Estimates only: a machine-learned model predicted what each named method would give, and no value below is a calculation or measurement. Some random noise has been added.

Based on estimated HSE06, the total binding energy (neutral cluster relative to all its separate neutral parts, positive if bound) for the BSi2V cluster in diamond-cubic Ge (Fd-3m) is estimated at -0.3 eV.
For the binding energy (positive if they attract) (between neutral defects) of Mn on Si's site next to Nb on Si's site in diamond cubic Si (Fd-3m), estimated HSE06 yields about 2.5 eV.
Note that the estimated HSE06 binding energy (positive if they attract) (between neutral defects) for the complex formed by a nitrogen-on-silicon substitution and scandium at an interstitial site in zinc-blende SiGe (F-43m, alloy in an ordered configuration) is 2.0 eV.
Question: For N at an interstitial site bound to the vacancy-dopant cluster SnV in germanium (Ge) (remark: all defects neutral), what is the incremental interstitial binding energy in estimated HSE06? Answer: 3.2 eV.
Estimated binding energy (energy cost of separating the pair) for neutral defects for substitutional Hf neighboring substitutional Li (HfGe–LiGe) in diamond-cubic germanium (estimated HSE06): about 2.1 eV.
